Surrogate-model predictions

When a complex of substitutional Sc on the Si site and Sn on the Si sublattice at nearest-neighbour separation in α-quartz SiO2 is calculated with estimated HSE06 (remark: shallow levels aren't counted), the thermodynamic charge transition level (+1/0) from the valence band is 0.49 eV.
We ran ML-estimated HSE06 on Ca substituting for Si beside C at a Si site in β-Si3N4 (remark: shallow levels aren't counted) and found that its thermodynamic charge transition level (0/-1) from the valence band is 1.48 eV.
We ran ML-estimated HSE06 on N substituting for O directly beside one Na atom in an interstitial position in monoclinic HfO2 (remark: shallow levels aren't counted) and found that its +5/+3 charge-state transition energy above the VBM is 1.22 eV.
When a complex of P in place of one O atom and Sr substituting for Ge in rutile GeO2 is calculated with ML-HSE06 (remark: shallow levels aren't counted), the -2/-3 level, VBM-referenced is 3.25 eV.